Surrogate-model predictions

We ran surrogate r²SCAN+rVV10 on P63/mmc Ti2InN(0001) on P-3m1 MgO2H2(0001) (remark: this method failed a lab check: work of separation) and found that its work of separation is 0.46 J/m².
When a film of SmRh(111) on Ag$_{2}$BaS$_{2}$(10$\bar{1}$1) is calculated with surrogate r²SCAN+rVV10 (remark: this method failed a lab check: work of separation), the work of separation is 1.72 J/m².
We ran surrogate r²SCAN+rVV10 on a film of Pb(111) on BeS(111)A (remark: this method failed a lab check: work of separation) and found that its work of separation is 0.6 J/m².
When a film of SiS$_{2}$(110) on CuBr(100) is calculated with surrogate r²SCAN+rVV10, the work of separation is 0.32 J/m².
We ran surrogate r²SCAN+rVV10 on a film of NbRh$_{3}$(100) on ZrRu(110) and found that its work of separation is 4.53 J/m².
When I4/mmm Bi2O2Se(103) on Fm-3m Na2O(110) is calculated with surrogate r²SCAN+rVV10, the work of separation is 0.99 J/m².
When a film of AgAlS$_{2}$(101) on Bi$_{2}$O$_{2}$Te(103) is calculated with surrogate r²SCAN+rVV10, the work of separation is 0.78 J/m².
We ran surrogate r²SCAN+rVV10 on a film of ZrN(100) on Zr$_{2}$Si(101) and found that its work of separation is 2.68 J/m².